Values estimated by a neural network for known or invented materials (not simulated directly):

Task: estimate the ML-r2SCAN+rVV10 result for Ra(OH)At·4H₂O (P-1, triclinic).
Answer: formation energy -1.31 eV per atom